## tetragonal CuHg₂AlS₄ in I-4, at 300 K
ML-r²SCAN results
phonon thermal conductivity of the isotopically pure crystal: 0.83 W/(m K)

## amorphous Zn0.9Zr0.1O1.1 on monolayer WS2
ML-r2SCAN with hybrid band edges results
remark: a learned potential made the glass; this method failed a lab check
electron tunneling barrier: 0.39 eV

## a-Ge₀.₄₂Te₀.₅₈
ML-HSE06 results
remark: a learned potential made the glass
estimated band gap excluding tail states: 1.19 eV

## monoclinic PPb₆I₃N₂O₁₂ in P2₁
ML-HSE06 results
electronic contribution to the dielectric constant: 4.51

## orthorhombic Bi₂TiO₅ in Cmc2₁
ML-r2SCAN, averaged at 300 K, over all directions results
mean hole effective mass m_h*: 2.08 m_0

## Mo₂C(010) (Pbcn)/LaTe(100) (Fm-3m) interface
ML-r2SCAN+rVV10 results
remark: this method failed a lab check
work of separation: 2.32 J/m²

## In₀.₆₈₇₅Ga₀.₃₁₂₅As₀.₁₂₅P₀.₈₇₅/AlAs, pseudomorphic on GaAs(110)
ML-HSE06+SOC results
remark: this method failed a lab check
VBO (first layer − the second layer): 0.28 eV

## CaWO₄(001) (I4₁/a)/Ga₂O₃(100) (C2/m) junction
ML-r2SCAN+rVV10 with HSE06 band edges results
VBO (film − the substrate): -0.75 eV

## amorphous Ga10Sb5Se66S19
ML-HSE06 results
remark: a learned potential made the glass
estimated band gap excluding tail states: 1.85 eV

## amorphous Si66C21N13 at 2.417 g/cm³
ML-r2SCAN+rVV10 results
remark: a learned potential made the glass
tensile modulus: 155 GPa

## AlSb(110) (F-43m)/CuGaS₂(101) (I-42d) interface
ML-r2SCAN+rVV10 results
remark: this method failed a lab check
work of separation: 0.78 J/m²

## hexagonal RbNa₂Pt₈ in P6₃/mmc, (20-21) surface
ML-r²SCAN results
E_vac − E_F: 3.92 eV

## La3NiBi5 in P-3m1, neutral Ni vacancy, Ni-rich
ML-r2SCAN+rVV10 results
E_f: 0.28 eV

## tetragonal CaAg₃Zn in I4mm
ML-r²SCAN results
Drude plasma frequency: 5.95 eV

## monoclinic Pr₂Ti₃O₉ in C2, (10-2) surface
ML-r2SCAN+rVV10 results
remark: 4f levels left out
E_vac − E_VBM: 6.46 eV

## monoclinic Sc₁₅Zn₄Sn₃Pd₁₁ in Cm
ML-PBEsol results
compression modulus: 106 GPa